Rough figures, taken from calculations and perturbed at random.

If approximate r2SCAN is used for the Hf–N complex (Hf_Y–N_O) in bixbyite yttria (remark: Hf_Y–N_O(+5) may not be converged), the resulting metastable ε(+5/+4) − Ev is 0.21 eV.
Approximate HSE06 binding energy Eb for neutral pair from neutral constituents (positive means attraction) for the Mg–vacancy complex (Mg_Ti–Vac_O) in rutile (titania) (remark: sensitive to the host's soft mode): 6.3 eV.
The approximate HSE06 prediction for the migration barrier in the (0 0 1) plane of C migration by the interstitial mechanism in MoS2 (P63/mmc, bulk 2H, charge 0) is about 2.27 eV.
Using approximate HSE06, we find that the metastable Ec − ε(−2/−3) for La vacancy in hexagonal La2O3 (P-3m1) is about 4.0 eV.
The approximate HSE06 data give the segregation energy E_seg from the GaN interior for tin substituted for aluminum or gallium at the interface between AlN and the GaN(0001) substrate (2.85 x 10^14 cm^-2) as 0.2 eV.
Modelling the vacancy–H complex (Vac_O–H_i) in monoclinic zirconium dioxide (#14) with approximate r2SCAN, one finds that the ε(−1/−2) − Ev is 4.51 eV.
If approximate r2SCAN+rVV10 with HSE06 band edges is used for rhombohedral PtCoO2 (0001) on top of orthorhombic SrCaSn (001) (remark: this method failed a lab check: a barrier's change between two metals on one substrate), the resulting p-type Schottky barrier height is about 0.5 eV.
